Estimated by a model fitted to DFT

* Cu3Au (111)–KTaO3 (110) interface: surrogate r2SCAN+rVV10 (remark: this method failed a lab check: a work of adhesion's change between two substrates) work of separation W_sep 0.87 J/m^2
* R-3m RbSmSe2(10-11) on Pnna BiTaO4(110): surrogate r2SCAN+rVV10 work of separation W_sep 0.76 J/m^2
* ScPd3 (100)/Au (110) stack: surrogate r2SCAN+rVV10 work of separation W_sep 3.48 J/m^2
* LaNi2 (111)/CoGa3 (111) stack: surrogate r2SCAN+rVV10 work of separation W_sep 2.85 J/m^2
* Pa (101)/MgGeN2 (010) stack: surrogate r2SCAN+rVV10 (remark: this method failed a lab check: work of separation) work of separation W_sep 3.43 J/m^2
* SrPd2 (110)/Nb2B3 (010) stack: surrogate r2SCAN+rVV10 work of separation W_sep 3.22 J/m^2
* Cu (111)/B13C2 (01-12) stack: surrogate r2SCAN+rVV10 work of separation W_sep 3.47 J/m^2
* TaTe2 (20-1)/1T'-MoTe2 (001) stack: surrogate r2SCAN+rVV10 work of separation W_sep 0.34 J/m^2
* Ni(111) on CaTiO3(001) (orthorhombic perovskite structure): surrogate r2SCAN+rVV10 (remark: this method failed a lab check: a work of adhesion's change between two substrates) work of separation W_sep 1.28 J/m^2
* PrPt2 (110)/ZrW2 (110) stack: surrogate r2SCAN+rVV10 work of separation W_sep 4.9 J/m^2
* Ni3B (001)/ZrNi3 (10-10) stack: surrogate r2SCAN+rVV10 work of separation W_sep 4.45 J/m^2
* P6/mmm YSi2(10-10) on R-3 ZnSnF6(11-20): surrogate r2SCAN+rVV10 (remark: this method failed a lab check: work of separation) work of separation W_sep 0.75 J/m^2